These calculated values have been blurred a little, so none is exact

At the approximate HSE06 level, Si on the Ga sublattice next to the As vacancy in zinc-blende GaAs (F-43m) (remark: Si_Ga–v_As(-1) can rearrange into a lower defect; Si_Ga–v_As can rearrange into a lower defect) shows a transition level for 0/-1 relative to the VBM of 1.32 eV.
According to approximate HSE06, a Ga atom occupying a Hf site paired with W in place of one Hf atom in Hf0.5Zr0.5O2 in hafnia's polar orthorhombic form, with Hf and Zr in alternate (001) planes (remark: a level of Ga_Hf–W_Hf may be missing) has a thermodynamic 0/-1 level above the valence band of 4.18 eV.
According to approximate HSE06, N in place of one O atom paired with Ta replacing a Hf atom in polar orthorhombic HfO2 (Pca21) (remark: some electrons of N_O–Ta_Hf(-6) may be the host's own; N_O–Ta_Hf(-6) may not be converged; some electrons of Ta_Hf(-5) may be the host's own; Ta_Hf(-5) may not be converged) has a reaction energy gain for N_O(-1) + Ta_Hf(-5) → N_O–Ta_Hf(-6) of -0.72 eV.
According to approximate r2SCAN, S_O with a neighbouring V_O carrying total charge 0 in HfSiO4 (zircon-type) (remark: At the highest saddle the closed shell isn't the lowest electronic state) has an activation energy for migration (in all three dimensions) of 4.21 eV.
According to approximate r2SCAN, mobile interstitial Cu with charge +1 in LiTaO3 (rhombohedral) has a hopping barrier for long-range diffusion (within the (0 0 1) plane) of 0.76 eV.
At the approximate HSE06 level, the 1NN complex of one F atom in place of a host N atom with the Mn-on-Ga substitution in wurtzite GaN (P63mc) shows a +1/-1 transition level relative to the CBM (downward) of 0.55 eV.
At the approximate HSE06 level, phosphorus replacing a carbon atom next to titanium substituting for silicon in 4H-SiC (P63mc) shows a Fermi-level-dependent binding energy at the valence band's top of 0.81 eV.
At the approximate HSE06 level, the Ga vacancy as a nearest neighbour of Cd on the Ga sublattice in zinc-blende GaP (F-43m) (remark: Cd_Ga–v_Ga(0) can rearrange into a lower defect; the host may rearrange around Cd_Ga–v_Ga(0); Cd_Ga–v_Ga can rearrange into a lower defect; v_Ga can rearrange into a lower defect) shows a binding energy of the complex formed via Cd_Ga(-1) + v_Ga(0) + h⁺ → Cd_Ga–v_Ga(0) of 2.07 eV.
According to approximate HSE06, a silicon atom occupying an aluminum site paired with a V_O vacancy in θ-Al2O3 (remark: Si_Al–v_O(+3) has rearranged away from the named sites) has a binding energy for Si_Al(+1) + v_O(+2) → Si_Al–v_O(+3) of -0.67 eV.
According to approximate HSE06, P substituting for Si directly beside Ge substituting for Si in silicon has a binding energy associated with Ge_Si(0) + P_Si(+1) → Ge_Si–P_Si(+1) of -0.09 eV.
According to approximate HSE06, a complex of gallium at a zirconium site and titanium in place of one zirconium atom in baddeleyite (ZrO2) has a binding energy (positive if they attract) (Fermi level at mid-gap) of -0.17 eV.
At the approximate r2SCAN level, mobile interstitial N with charge 0 in WS2 (bulk 2H, unpaired electrons: 1) shows a migration barrier (within the (0 0 1) plane) of 2.41 eV.